# Learned estimates of DFT results (not simulated directly)

ML-r²SCAN+U run on MnCo₆SnAs₈O₂₃ in I4̄m2, #119 finished: specific heat c_v at 298 K = 0.502 J/g·K
ML-r²SCAN run on YAgSeTe in Cmm2, #35 finished: specific heat c_v at 298 K = 0.241 J/g·K
ML-r²SCAN+rVV10 run on tantalum oxytrifluoride (TaOF₃) in Cmcm, #63 finished: specific heat c_v at 298 K = 0.393 J/g·K
ML-r²SCAN run on Zr₃Zn₄Sn₆ in I4/mmm, #139 finished: specific heat c_v at 298 K = 0.251 J/g·K
ML-r²SCAN run on pyrochlore gadolinium pyrogermanate finished: specific heat c_v at 298 K = 0.360 J/g·K
ML-r²SCAN run on Cu₂F₃ in I4̄2m, #121 finished: specific heat c_v at 298 K = 0.595 J/g·K
ML-r²SCAN run on Na₄(PO₄)(OH) in Pnma, #62 finished: specific heat c_v at 298 K = 0.98 J/g·K
ML-r²SCAN run on NiAsF₅ in Pmmm, #47 finished: specific heat c_v at 298 K = 0.647 J/g·K
ML-r²SCAN+U run on Y2O(PO4) in C2/c finished: specific heat c_v at 298 K = 0.497 J/g·K
ML-r²SCAN run on La4N2Se3 in C2/m finished: specific heat c_v at 298 K = 0.251 J/g·K
ML-r²SCAN run on Ca2GeW2O7 in P-421m finished: specific heat c_v at 298 K = 0.366 J/g·K
ML-r²SCAN+rVV10 run on CoTeP₂ in P2₁/m, #11 finished: specific heat c_v at 298 K = 0.353 J/g·K